Compound; Space group; Case; Functional; Remark; Result
monolayer SnS on NbSe2; -; -; ML-r2SCAN+rVV10 with HSE06 band edges; this method failed a lab check; n-SBH 1.87 eV
Ca7MgAl14Ga2O32; No. 1; -; ML-PBEsol+U; without LO-TO splitting; highest Γ-point phonon frequency 889 cm⁻¹
Gd3IrS7; No. 1; -; ML-DFT (r2SCAN); -; E_form -1.68 eV per atom
ZnPdPt3S5; P21/c; -; ML-DFT (r2SCAN); -; predicted bandgap energy 0.51 eV
ScAl2ZnAu; Pmmn; (010) surface; ML-DFT (r2SCAN); -; work function 4.22 eV
a-BaO-Al2O3-SiO2-SrO (molar ratio 49.7:21.2:21.8:7.3); -; -; ML-r2SCAN+rVV10; a learned potential made the glass; Young's modulus 58 GPa
1L BiOBr contacted by PtTe2; -; -; ML-r2SCAN+rVV10 with HSE06 band edges; this method failed a lab check; n-SBH -0.28 eV
AuGaTe2; No. 91; at a temperature of 300 K; ML-r2SCAN+rVV10; -; lattice thermal conductivity without isotope scattering 1.02 W m⁻¹ K⁻¹
Tl2TcBr6; Fm-3m; -; ML-hybrid DFT (HSE06); -; predicted bandgap energy 2.35 eV
HgF2; P42/mnm; (110) surface; ML-r2SCAN+rVV10; -; ionization potential (IP) 8.16 eV
Pd5In2; Ibam; -; ML-DFT (r2SCAN); -; room-temperature resistivity 8.6 uOhm cm
ThNI; P4/nmm; S on N's site, in the growth that favours it most; ML-r2SCAN+rVV10 with HSE06 band edges; further charges may be stable; formation energy with the Fermi level at midgap 0.80 eV
1L antimonene contacted by Zn(10-10); -; -; ML-r2SCAN+rVV10 with HSE06 band edges; this method failed a lab check; n-SBH 0.79 eV
BaYLa2; P63/mmc; -; ML-r2SCAN+rVV10; -; E_form 0.07 eV per atom
amorphous Al68Si28Fe4 oxide; -; -; ML-DFT (r2SCAN); a learned potential made the glass; static relative permittivity 7.21
amorphous SiO2/HfO2 interface modified by an oxide layer of 75 at.% B and 25 at.% Sn on a cation basis; -; -; ML-DFT (r2SCAN); "a learned potential made the glass; this method failed a lab check; the HfO2 is largely crystalline"; V_t shift -0.125 V
K6CdF8; R-3; -; ML-hybrid DFT (HSE06); -; predicted bandgap energy 7.04 eV
Co6BiRuAu2; No. 160; -; ML-DFT (r2SCAN); -; Drude plasma energy ħΩ_p 4.24 eV
Rh2Ge3S3; No. 148; -; ML-DFT (r2SCAN); -; electron band mass 1.36 m0
Rb2MnS2; Ibam; at 300 K; ML-r2SCAN+rVV10; -; lattice thermal conductivity without isotope scattering 1.39 W m⁻¹ K⁻¹
interface of β-Sc2O3 with β-AlIn0.25Ga0.75O3, (001) orientation, at the in-plane lattice constant of β-Al0.5Ga1.5O3; -; -; an ML model of a dielectric-dependent hybrid+SOC; this method failed a lab check; VBO (first layer − the second layer) 0.17 eV
Tl3Be in contact with ZrO2; -; -; ML-DFT (r2SCAN); "a learned potential made the glass; this method failed a lab check"; effective work function 3.77 eV
La in Mo at 850 K; -; -; ML-DFT (r2SCAN); -; free energy of grain boundary segregation -2.13 eV
BiHf3F15; R-3c; -; ML-DFT (r2SCAN); -; static dielectric constant ε_0 11.8